# Approximate values from a learned model for possibly hypothetical materials (not simulated directly)

Pb₇SiTe₈ in #225, temperature: 300 | ML-r²SCAN+rVV10 | mean lattice thermal conductivity with one isotope of each element at 300 K by the Boltzmann equation in r2SCAN 0.8 W/(m K)
CdKTbTe₃ in #63, T = 300 K | ML-r²SCAN+rVV10 | isotopically pure lattice thermal conductivity 1.0 W/(m K)
AgAuMg₂O₄ in #12, temperature: 300 | ML-r2SCAN | mean lattice thermal conductivity with one isotope of each element at 300 K by the Boltzmann equation in r2SCAN 24 W/(m K)
Tl4Mo5O17 in P-1 | ML-r2SCAN | mean lattice thermal conductivity with one isotope of each element at 300 K by the Boltzmann equation in r2SCAN 0.6 W/(m K)
Al₄Ca₃Mg₃N₄P₄ in #52, T = 300 K | ML-r2SCAN | isotopically pure lattice thermal conductivity 4 W/(m K)
HMgN in #129, temperature: 300 | ML-r²SCAN+rVV10 | mean lattice thermal conductivity with one isotope of each element at 300 K by the Boltzmann equation in r2SCAN 22 W/(m K)
GeHfMoSe₆ in #1, T = 300 K | ML-r²SCAN+U | isotopically pure lattice thermal conductivity 6 W/(m K)
BrCsFInMoO₄ in #64 | ML-r2SCAN | mean lattice thermal conductivity with one isotope of each element at 300 K by the Boltzmann equation in r2SCAN 0.7 W/(m K)
MoO₆Y₂ in #142 | ML-r2SCAN | mean lattice thermal conductivity with one isotope of each element at 300 K by the Boltzmann equation in r2SCAN 2.5 W/(m K)
SrSe in Fm-3m, temperature: 300 | ML-r²SCAN+rVV10 | mean lattice thermal conductivity with one isotope of each element at 300 K by the Boltzmann equation in r2SCAN 17 W/(m K)
Al₄C₃ in #166 | ML-r2SCAN | mean lattice thermal conductivity with one isotope of each element at 300 K by the Boltzmann equation in r2SCAN 30 W/(m K)
Ba₃In₂O₅Se in #123, T = 300 K | ML-r2SCAN | isotopically pure lattice thermal conductivity 1.6 W/(m K)
ScGeS5 in Cm, at 300 K | ML-r2SCAN | isotopically pure lattice thermal conductivity 4 W/(m K)
RbNaMgP2O7 in Cmc21, at 300 K | ML-r2SCAN | isotopically pure lattice thermal conductivity 1.1 W/(m K)
Al₃B₄BeNiO₁₇Y₃ in #2, T = 300 K | ML-r²SCAN+U | isotopically pure lattice thermal conductivity 9 W/(m K)
BaO₆TeTi in #163, T = 300 K | ML-r2SCAN | isotopically pure lattice thermal conductivity 5 W/(m K)